Surrogate-model predictions

Compound	Symmetry	Case	Theory	Remark	Result
monoclinic HfO2	P21/c	Lu on Hf's site next to interstitial C	estimated HSE	shallow levels aren't counted	(3+/0) CTL above the VBM 3.07 eV
2H-MoS2	-	interstitial vanadium paired with interstitial potassium	ML-estimated HSE	shallow levels aren't counted	(+/0) CTL above the VBM 1.35 eV